# Approximate values from a learned model for materials that may not exist (not calculations)

AlSiO2(AsO4) (No. 19) / ML-r²SCAN+rVV10 shifted to the HSE06 gap / birefringence at long wavelengths: 0.0120
BaPt4As6 (No. 15), temp. 300 K / ML-DFT-r2SCAN / isochoric heat capacity: 1.92 MJ/(m³ K)
Mn4TeSe2 (R-3m) / ML-r²SCAN+rVV10 / daylight through a 10 nm film: 43.6 %
CuRh2Al5 (No. 139) / ML-DFT-r2SCAN / absorption of a small sphere in water (400 to 700 nm): 17.1 μm²/μm³
ScVFeBF10 (Immm) / ML-r²SCAN+U / distance to the next conduction band of its spin: 0.03 eV
FeYCl6 (No. 148), temp. 300 K / ML-r²SCAN+U / frequency below which heat is carried (90%): 111 cm-1
Ca2NiAg2 (No. 127) / ML-DFT-r2SCAN / reflectance (650 nm): 63.6 %
Cs4Rb2BiSb (No. 216) / ML-r²SCAN+rVV10 / volume: 50.0 Å³/atom